| formula | method | remark | electron barrier [eV] |
|---|---|---|---|
| Nb₂Se(001) deposited on PbI₂(0001) [4H polytype] | ML-r2SCAN+rVV10 with HSE06 band edges | this method failed a lab check | -0.50 |
| FePd(100) deposited on ZnGa₂O₄(100) | ML-r2SCAN+rVV10 with HSE06 band edges | this method failed a lab check | 0.85 |
| PdSi(101) deposited on CdZnTe₂(001) [zincblende (100)] | ML-r2SCAN+rVV10 with HSE06 band edges | this method failed a lab check | 0.84 |
| CoSi(110) deposited on CoAl₂O₄(100) | ML-r2SCAN+rVV10 with HSE06 band edges | this method failed a lab check | 2.72 |
| Pm-3m ScAl3(111) on P-6m2 GaSe(0001) | ML-r2SCAN+rVV10 with HSE06 band edges | this method failed a lab check | 0.41 |
| ZrB₂(101̄1) deposited on BaSiO₃(001) | ML-r2SCAN+rVV10 with HSE06 band edges | this method failed a lab check | 1.48 |
| Cr(100) deposited on HgF₂(111) | ML-r2SCAN+rVV10 with HSE06 band edges | this method failed a lab check | -0.17 |
| Fm-3m TaN(100) on P63/mmc Al5C3N(0001) | ML-r2SCAN+rVV10 with HSE06 band edges | this method failed a lab check | 0.37 |
| RuO₂(100) deposited on Ba₃In₂O₆(001) | ML-r2SCAN+rVV10 with HSE06 band edges | this method failed a lab check | 0.60 |
| LiGa(111) deposited on CaF₂(111), coincidence cell 3 | ML-r2SCAN+rVV10 with HSE06 band edges | this method failed a lab check | 2.22 |
| Tm(101̄0) deposited on CaNb₂O₆(100) | ML-r2SCAN+rVV10 with HSE06 band edges | this method failed a lab check; 4f levels left out | 0.68 |
| tetragonal MoO₂(100) deposited on Ca₂SnO₄(010) | ML-r2SCAN+rVV10 with HSE06 band edges | this method failed a lab check | 1.33 |